A machine-learned model estimated all of the following values to approximate the stated functional; they are not calculations or measurements. Some random noise has been added.

The interface segregation energy (lowest-energy interface site minus semiconductor bulk site) obtained with estimated r2SCAN for a single Mg atom replacing Ge located at the Ge(001)/RuB2 boundary (remark: an idealized interface) is -1.76 eV.
In this work, the segregation energy (energy change on moving the dopant from inside the semiconductor to its most stable interface site) for Bi on a host lattice site at the interface of SiGe(001) with an overlayer of Pd3P (remark: an idealized interface) at the estimated r2SCAN level is -1.16 eV.
Within the estimated r2SCAN approximation, the bulk-to-interface segregation energy for the amorphous Al2O3/Si3Ge(001) heterointerface hosting S on the Si sublattice (remark: an idealized interface; a learned potential made the glass) takes the value -2.0 eV.
Evaluating the interfacial segregation energy for a substitutional S atom at the boundary between Si(111) and a film of Mo (bcc) (remark: an idealized interface) with estimated r2SCAN gives -2.25 eV.
The estimated r2SCAN functional places the dopant segregation energy (positive if the dopant prefers the semiconductor interior to every interface site) for one Al atom in an interstitial position at the interface between Zr5Ge3 and Si(111) (remark: an idealized interface) at -2.9 eV.
